cubic titanium carbide (100) on top of hcp lutetium(0001), coincidence cell 3 by ML-r²SCAN+rVV10 (remark: this method failed a lab check) -> interfacial work of separation 3.20 J m-2
I4/mmm MoSi2(110) on P63mc AlN(10-10) by ML-r²SCAN+rVV10 (remark: this method failed a lab check) -> interfacial work of separation 2.04 J m-2
I41/amd BaCu2O2(001) on P42/mnm MgSb2O6(100) by ML-r²SCAN+rVV10 (remark: this method failed a lab check) -> interfacial work of separation 1.11 J m-2
Im-3m Li(110) on R-3 Ba2BiSbO6(10-11) by ML-r²SCAN+rVV10 (remark: this method failed a lab check) -> interfacial work of separation 1.90 J m-2
orthorhombic nickel monosilicide (111) on top of orthorhombic antimony trisulfide (100) by ML-r²SCAN+rVV10 (remark: this method failed a lab check) -> interfacial work of separation 1.23 J m-2
MAX-phase Ti$_{2}$AlN(0001) on top of cubic barium zirconate (100) by ML-r²SCAN+rVV10 (remark: this method failed a lab check) -> interfacial work of separation 2.14 J m-2
cubic LaCd(111) on top of TiSi2-type RuAl$_{2}$(001) by ML-r²SCAN+rVV10 (remark: this method failed a lab check) -> interfacial work of separation 2.48 J m-2
fcc aluminum(100) on top of hexagonal nickel antimonide (10-11) by ML-r²SCAN+rVV10 (remark: this method failed a lab check) -> interfacial work of separation 2.81 J m-2
rhombohedral cadmium chloride (0001) on top of scheelite calcium tungstate (001) by ML-r²SCAN+rVV10 (remark: this method failed a lab check) -> interfacial work of separation 0.26 J m-2
rhombohedral RbNdS$_{2}$(10-11) on top of antiperovskite potassium auride oxide (110) by ML-r²SCAN+rVV10 (remark: this method failed a lab check) -> interfacial work of separation 0.52 J m-2
Fm-3m HfN(100) on P213 RuSi(110) by ML-r²SCAN+rVV10 (remark: this method failed a lab check) -> interfacial work of separation 3.00 J m-2
monoclinic CuAl(10-1) on top of cubic lithium sulfide (110) by ML-r²SCAN+rVV10 (remark: this method failed a lab check) -> interfacial work of separation 0.86 J m-2
trigonal silicon ditelluride (0001) on top of cubic indium phosphide (111)B by ML-r²SCAN+rVV10 (remark: this method failed a lab check) -> interfacial work of separation 0.52 J m-2
C2/c BiVO4(11-1) on P-43n Ag3PO4(110) by ML-r²SCAN+rVV10 (remark: this method failed a lab check) -> interfacial work of separation 0.95 J m-2
cubic scandium oxide (100) on top of monoclinic Ta$_{2}$Te$_{3}$(20-1), coincidence cell 2 by ML-r²SCAN+rVV10 (remark: this method failed a lab check) -> interfacial work of separation 0.55 J m-2
pyrite-type ruthenium ditelluride (100) on top of tetragonal silver gallium sulfide (110) by ML-r²SCAN+rVV10 (remark: this method failed a lab check) -> interfacial work of separation 0.74 J m-2
R3m MoS2(0001) on I-42d ZnSiAs2(101), fit 2 by ML-r²SCAN+rVV10 (remark: this method failed a lab check) -> interfacial work of separation 0.25 J m-2
rhombohedral LaSb$_{5}$O$_{12}$(10-14) on top of cubic gallium antimonide (110) by ML-r²SCAN+rVV10 (remark: this method failed a lab check) -> interfacial work of separation 0.92 J m-2
orthorhombic nickel ferrite (011) [spinel (111)] on top of cubic zinc gallate (100) by ML-r²SCAN+rVV10 (remark: this method failed a lab check) -> interfacial work of separation 3.62 J m-2
hexagonal magnesium(10-10) on top of cubic magnesium germanide (111) by ML-r²SCAN+rVV10 (remark: this method failed a lab check) -> interfacial work of separation 0.88 J m-2
cubic barium oxide (100) on top of orthorhombic Pt$_{3}$Ge$_{2}$(100) by ML-r²SCAN+rVV10 (remark: this method failed a lab check) -> interfacial work of separation 1.57 J m-2
Im-3m Nb(110) on Ia-3 AgSbF6(100) by ML-r²SCAN+rVV10 (remark: this method failed a lab check) -> interfacial work of separation 3.68 J m-2
fcc copper(100) on top of triclinic Nb$_{2}$Se$_{9}$(001) by ML-r²SCAN+rVV10 (remark: this method failed a lab check) -> interfacial work of separation 1.61 J m-2
monoclinic Ni$_{5}$Ge$_{3}$(100) on top of tetragonal Sr$_{4}$As$_{2}$O(001) by ML-r²SCAN+rVV10 (remark: this method failed a lab check) -> interfacial work of separation 1.72 J m-2